Estimates, from a fitted model

ML-estimated melting temperature [kelvins]:
RhYb2Se2S3 | 1513
SiNb2 | 2718
Zn3Ba5 (space group No. 130) | 786
Nb2Sr6O11 | 2402
calcium fluoroberyllate | 1061
Cs3LuF6 | 1172
Be13Au (space group Fm-3c) | 1699
Cd2CaI6 | 783
PtEr (space group No. 221) | 2277
Sn9Ru8Dy26 | 1488
SiAu2 | 990
Mo6Zr | 2441
Co5Ba | 1330
SnH9Si3 | 302
NiBe2Hf2 | 1654
In2Ni3O2 (space group No. 166) | 1282